Surrogate-model predictions

[ML-estimated DFT-HSE06] Ca1 F2 (Fm-3m, cubic), Pd interstitial migration, fluorite-type, neutral: migration barrier = 0.86 eV
[ML-predicted DFT-r2SCAN] O2 Ti1 (P4_2/mnm, tetragonal), migration of the Ca(Ti)–V(Ti) pair, rutile, -6 charge state: migration barrier = 1.9 eV
[ML-estimated DFT-r2SCAN] HfO2 (Pca21), P migration by the vacancy mechanism, polar orthorhombic, on O's site, paired with a vacancy of O, charge -1: migration barrier = 2.8 eV
[ML-DFT-r2SCAN] O2 Zr1 (P4_2/nmc, tetragonal), Ge interstitial migration, tetragonal, -2 charge state: migration barrier = 1.26 eV
[ML-DFT-r2SCAN] F3 Y1 (Pnma, orthorhombic), Ta interstitial migration, orthorhombic, +5 charge state: migration barrier = 2.51 eV
[estimated DFT-HSE06] Ga1 N1 (P6_3mc, hexagonal), Mo interstitial migration, wurtzite, +1 charge state: migration barrier = 1.4 eV
[ML-DFT-HSE06] La2 O3 (P-3m1, trigonal), Nb interstitial migration, hexagonal, +5 charge state: migration barrier = 1.61 eV
[ML-DFT-r2SCAN] Be1 O1 (P6_3mc, hexagonal), P interstitial migration, wurtzite, -1 charge state: migration barrier = 1.29 eV